Machine-learning estimates (not first-principles results).

Formula; Space group; Functional; Remark; Predicted bandgap [eV]
NaY2TaO6; P21/c; ML-HSE06; -; 5.92
CrHfTiO₇; C2; ML-HSE06; -; 3.28
SnIrO₄; Pnna; ML-GW (G0W0 from r²SCAN); -; 0.84
Sr₁₂CaLaO₁₅; P-1; ML-HSE06; -; 0.00
GeN₁₂Cl₂₀; P-1; ML-HSE06; -; 3.33
K₂CuO₂; R-3; ML-HSE06; -; 2.84
Y₈SiSe₃S₃; R-3m; ML-HSE06; -; 0.00
Ba₂Zn(BO₃)₂; R-3m; ML-HSE06; -; 5.71
Sr₂WInO₅; Cmc2₁; ML-HSE06; -; 0.84
KNaZnS2; C2/c; ML-HSE06; -; 3.45
Ag₃MnF₈; C222; ML-HSE06; -; 0.00
FeAlO₂(OH)₂; Pmn2₁; ML-HSE06; -; 3.69
Sr2Y3In9Tc2O24; P-1; ML-GW (G0W0 from r²SCAN); -; 2.59
BaRaTi₄Pb₂O₁₂; P1; ML-HSE06; -; 3.24
Tl₂AgDyBr₆; I4/m; ML-HSE06; 4f levels left out; 3.91
Cs2LiAsO4; F-43m; ML-HSE06; -; 5.74
LiCdVO₄; Cmcm; ML-HSE06; -; 4.64
NiPt₂F₁₁; Ibam; ML-HSE06; -; 0.00
KCeTe₂; R-3m; ML-HSE06; -; 2.56
Ca₁₀Mn₃V₃O₂₄; Pnma; ML-HSE06; -; 2.14
TlEr₂Mo₂O₈(AsO₄); C2/c; ML-PBE0; 4f levels left out; 5.30
Ca₁₀Ge₆F; I-42m; ML-HSE06; -; 0.00
CdInAsTe; Pca2₁; ML-DD-RSH-CAM with spin-orbit coupling; -; 0.90
Mn₂BiO₄; Imma; ML-HSE06; -; 1.43
Zr₂RhPtCuLi₂; R3m; ML-HSE06; -; 0.00
LuGa₃O₆; I4₁/acd; ML-HSE06; -; 4.46
Ba₃Ca₉Er₂O₇F₁₆; I4/mmm; ML-HSE06; 4f levels left out; 5.35
Ba₆Ru₂ON₆; R-3; ML-HSE06; -; 0.26
CaMn₂O₄ marokite; -; ML-HSE06; -; 3.60
Cs₂SrMgCl₆; Fm-3m; ML-HSE06; -; 6.61
Ta₂CoSe₆; C2/m; ML-HSE06; -; 0.00
Sr₄Dy₄Pt₂Se₁₃S; Amm2; ML-HSE06; 4f levels left out; 1.18